ML estimates for known or invented materials (not calculations).

- K4CoMo3O12 in P-1: ML-r²SCAN+U bulk elastic modulus 31.7 GPa
- Sr2PtAu2 in R3m: ML-r2SCAN bulk elastic modulus 56 GPa
- MgAl2HfN4 in R-3m: ML-r2SCAN bulk elastic modulus 197 GPa
- Dy18Ga3Bi8Te2O6 in P1: ML-r²SCAN+rVV10 bulk elastic modulus 73 GPa